Machine-learned estimates follow: all values approximate what the named method would give, and none is a calculation or measurement. Some random noise has been added.

Note that the ML-predicted HSE06 E_bind for neutral pair from neutral constituents (isolated defects minus complex) for the scandium–oxygen complex (Sc_i–O_As) in cubic gallium arsenide is 1.2 eV.
The table lists the ML-predicted HSE06 binding energy (positive if they attract) (between neutral defects) for interstitial Co next to interstitial Ru in h-BN (P63/mmc) as about 1.75 eV.
The binding energy (positive if they attract) (between neutral defects) for the Hf_La–Li_i pair in rhombohedral LaAlO3, according to ML-predicted HSE06, is 1.44 eV.
The short answer is that the ML-predicted r²SCAN+rVV10 relaxed interfacial work of separation for Zn (0001) bonded to Al-terminated Ti2AlC (0001) (211 MAX type) with Cl at 0.44 monolayer coverage in between (remark: this method has passed no lab check, and failed one on pairs that react) is about 0.32 J m-2.
Estimated separation energy per unit area (after relaxation, impurity kept on the side that minimizes the energy) for Ag (111) on SrO-terminated SrTiO3 (001) (cubic perovskite type) with 13.2 atoms/nm² of O where the two meet (remark: this method failed a lab check: a work of adhesion's change between two substrates) (ML-predicted r²SCAN+rVV10): 1.2 J m-2.
Within ML-predicted HSE06, the pairing energy (energy released on pairing) for neutral pair from neutral constituents for the complex formed by a substitutional Y impurity and a Cl interstitial (Y_{Ge}–Cl_{i}) in diamond-cubic Ge (#227) comes to about 2.3 eV.
